This document contains no calculations or measurements, only machine-learned estimates of what each named method would give. Some random noise has been added.

Turning to P on S's site next to interstitial Cr in zinc-blende ZnS (F-43m), the ML-hybrid DFT (HSE06) association energy for neutral defects (positive if bound) amounts to about 4.19 eV.
The ML-DFT (r2SCAN) functional places the minimum segregation energy (interface minus semiconductor interior, at the most favourable site) for S on a host lattice site at the plane of contact between Ti (hcp) and Si(100) (remark: an idealized interface) at -2.38 eV.
Evaluating the pairing energy (energy released on pairing) for neutral defects for C on Ge's site next to Se on Si's site in zinc-blende SiGe (F-43m, an ordered alloy) with ML-hybrid DFT (HSE06) gives about 1.1 eV.
Our ML-DFT (r2SCAN) estimate of the dopant segregation energy (positive if the dopant prefers the semiconductor interior to every interface site) for substitutional Te at the TiSe/Si(100) interface (remark: an idealized interface) is about -2.9 eV.
For a C–C defect pair (C(O)–C(O)) in theta-aluminum(III) oxide, the ML-hybrid DFT (HSE06) E_bind (neutral pair from neutral constituents, positive means attraction) is 1.46 eV.
ML-hybrid DFT (HSE06) binding energy E<sub>b</sub> (neutral defects, positive = bound) for a Hf interstitial defect complexed with substitutional N on the O site (Hf<sub>i</sub>–N<sub>O</sub>) in wurtzite beryllium monoxide: 8.48 eV.
The table lists the ML-hybrid DFT (HSE06) interstitial trapping energy for interstitial Cr attached to a complex of one vacancy and one Bi on adjoining lattice sites in diamond cubic silicon (Fd-3m) (remark: all defects neutral) as 2.4 eV.
The ML-hybrid DFT (HSE06) pair binding energy (positive if bound) for neutral defects for a substitutional Pt impurity at the Ce site next to a substitutional In impurity at the Ce site (Pt_{Ce}–In_{Ce}) in ceria (CeO₂) (Fm-3m, no. 225) is 0.5 eV.
The segregation energy (minimum dopant energy over interface sites minus its energy within the semiconductor) for LaSi on Ge(100) with the Mn interstitial at the interface (remark: an idealized interface), according to ML-DFT (r2SCAN), is about -2.05 eV.
The predicted relaxed work of separation (impurity left on the energetically preferred surface) for In(101) deposited over C impurities at 9.2e14 cm⁻² on Hf-terminated aluminium diboride-type HfB₂(0001) (remark: this method has passed no lab check, and failed one on pairs that react), using ML-r2SCAN+rVV10, is 2.33 J/m^2.
Our ML-hybrid DFT (HSE06) estimate of the interstitial binding energy (relative to the existing neutral cluster and a distant neutral interstitial, positive if bound) for a vacancy whose nearest neighbours include four C in diamond cubic silicon (Fd-3m) with interstitial Au attached is 4.2 eV.
